# Values estimated by a neural network for known or invented materials

Pt3Ca on amorphous ZrO2 with 4.5 O/nm² between them
functional: ML-r²SCAN
remark: a learned potential made the glass
unrelaxed work of separation: 3.1 J/m²

BaTi<sub>3</sub>Si<sub>2</sub>N<sub>2</sub>O<sub>8</sub> (C2)
functional: ML-r²SCAN
remark: without LO-TO splitting
highest phonon wavenumber at q = 0 (without LO–TO splitting): 1053 cm⁻¹

HfC (P-6m2)
functional: ML-PBEsol
electron-phonon resistivity at 300 K: 19 μΩ·cm

Rb<sub>2</sub>BeSiS<sub>4</sub> (C2/c), (100) facet
functional: ML-r²SCAN
E<sub>surf</sub>: 0.2 J/m²

amorphous Zn<sub>0.82</sub>Si<sub>0.18</sub>O<sub>x</sub>
functional: ML-r2SCAN+rVV10
remark: a learned potential made the glass
modulus of elasticity: 85 GPa

Sr4As3 (I-43d)
functional: ML-r2SCAN, quasi-harmonic to first order
average linear CTE at 300 K (r2SCAN): 17 ppm/°C

Zr<sub>3</sub>Pt/a-HfO<sub>2</sub>
functional: ML-r²SCAN
remark: a learned potential made the glass
unrelaxed work of separation: 3.5 J/m²

RuAl(110) deposited on ScB<sub>2</sub>(10−11)
functional: ML-r2SCAN+rVV10
remark: this method failed a lab check
work of separation: 3.7 J/m²

ZrCa<sub>2</sub>Fe<sub>2</sub>As<sub>4</sub> (C2/m), (10-1) facet
functional: ML-RPBE
RPBE adsorption energy of CO: -0.7 eV

RhFeO(PO4) (P-1)
functional: ML-r2SCAN+U
bulk elastic modulus: 148 GPa

Hg<sub>2</sub>CdS<sub>3</sub> (Cc), Cl atom occupying a S lattice site, at the allowed chemical potentials that minimize its formation energy
functional: ML-r2SCAN+rVV10 with HSE06 band edges
remark: further charges may be stable
formation energy (E<sub>F</sub> = E<sub>g</sub>/2): -0.1 eV

Sr6TiO8 (Fm-3m), F on O's site, in the growth that favours it most
functional: ML-r2SCAN with HSE06 band edges
remark: further charges may be stable
formation energy (E<sub>F</sub> = E<sub>g</sub>/2): -1.5 eV